Estimates, from a fitted model

For each compound: ML-estimated bulk modulus B [GPa]; ML-estimated heat of formation [eV/at.]; ML-estimated room-temperature thermal conductivity [W/(m K)]
As₁.₆Sb₀.₄O₅: 58, -1.4, 6.1
Zr₅N₂: 151, -1.2, 12.5
Co₂DyPb: 103, -0.29, 12.6
Sr2NiO2Zn2Cr2: 80, -1.2, 2.23
PdBr: 32.1, -0.36, 8.1
LaSc₄S₁₂: 64, -1.7, 1.75
Hf6Pd3.51Al3.49: 140, -0.65, 11.5
Zn₀.₉Fe₀.₁S: 75, -1.0, 4.79
monoclinic Ho₂Sn₄CN₆ (P2₁/c): 78, -0.53, 2.93
Mn₃Al₂Si₆O₁₈: 117, -3.0, 3.24
Ho2RuSn2: 87, -0.75, 3.63
Mo₀.₆₄Ta₀.₃₆Te₂: 38.6, -0.35, 4.01
Ba₀.₇₇K₀.₂₃Fe₂As₂: 62, -0.58, 2.29
Ca₄In₃F₁₀: 43.6, -3.3, 1.63
Lu3Fe3B2O12: 177, -2.8, 4.60
Lu₆Nb₂Fe₂O₁₇: 177, -3.2, 2.23
PRhS4 (I41md): 35.3, -0.43, 7.9
Ba2Mo2WS10: 33.5, -1.1, 1.42
InF₂: 38.2, -2.4, 2.58
K₂ZrPrSb₃O₁₂: 98, -2.4, 1.62
Al2Ge0.8Si1.2O7: 157, -3.0, 6.5
Hf₃N₂: 223, -1.6, 21.1
magnesium fluoroborate (Mg(BF₄)₂): 20.3, -3.3, 4.18
ZrFePt₃: 216, -0.8, 4.26
cesium trifluorozincate (CsZnF₃): 43.3, -2.9, 2.01
Er₂.₄₆Ca₂.₅₄Ge₄: 66, -0.8, 6.8
MoNiC2: 272, -0.05, 26.8
GeBiClO₂: 48.3, -1.4, 1.16
Ti₆AlSiGe₄: 132, -0.71, 6.7
VFe4Sb12: 92, -0.10, 1.63
RbSiB₁₁H₁₂: 17.6, -0.28, 2.20
Hf₅Nb: 105, -0.03, 17.3